Estimated by a model fitted to DFT

According to ML-r2SCAN+rVV10, PdCoO₂(0001)/dimolybdenum boride (101) has a work of separation (WoS) of 5.16 J/m².

At the ML-r2SCAN+rVV10 level, Fe(110) on Ta2O5(111) (B-type pentoxide structure) (remark: this method failed a lab check: a work of adhesion's change between two substrates) shows an interfacial cleavage energy of 1.55 J/m².

At the ML-r2SCAN+rVV10 level, zinc(0001)/cadmium metaarsenate (101̄1) (remark: this method failed a lab check: work of separation) shows a work of separation (WoS) of 1.03 J/m².

At the ML-r2SCAN+rVV10 level, Bi₄Se₃(0001)/ZnPtF₆(011̄2) (remark: this method failed a lab check: work of separation) shows a work of separation (WoS) of 0.58 J/m².